Neural-network predictions for materials that may not exist (not simulated directly)

[ML-r²SCAN] Pt (platinum) (space group Fm3̄m, No. 225), isolated Ta impurity: solution energy E_sol (elemental solute reference) = -3.8 eV
[ML-r²SCAN+rVV10] Hg₂SiS₄ (space group I4̄2m, No. 121): bulk elastic modulus = 38 GPa
[ML-r²SCAN] Nb (niobium metal) (space group Im3̄m, No. 229), isolated Sn impurity: solution energy E_sol (elemental solute reference) = -0.8 eV
[ML-r²SCAN] KPuHg₃F₁₂ (space group P1̄, No. 2): low-frequency dielectric constant = 10
[ML-r²SCAN] MgNi (111) surface (space group Pm3̄m, No. 221): vacuum work function = 3.9 eV
[ML-HSE06] NaMoH₂F₈ (010) surface (space group Cccm, No. 66), from the bulk band edges: ionisation energy = 8.3 eV
[ML-r²SCAN+rVV10] NaSbTe2 (space group P-1): CBM effective mass = 0.3 m₀
[ML-r²SCAN+D4] Sc₂PdTe₆ (space group P3̄1m, No. 162): heat of formation = -0.8 eV atom⁻¹
[ML-r²SCAN] PdSn₃ contact on SiGe(110): energy per unit interface area = 0.7 J m⁻²
[ML-r²SCAN+rVV10] amorphous (TeO₂)₀.₅₅(Bi₂O₃)₀.₂₀₁(La₂O₃)₀.₁₄₁(BaO)₀.₁₀₇ (remark: a learned potential made the glass): Young modulus = 41 GPa
[ML-r²SCAN] La₉Sc₃In₆Sn₄ (space group Pmma, No. 51): heat of formation = -0.7 eV atom⁻¹
[ML-r²SCAN+rVV10] amorphous (SiO₂)₀.₇₈(TiO₂)₀.₂₂ (remark: a learned potential made the glass): material density = 2.4 g cm⁻³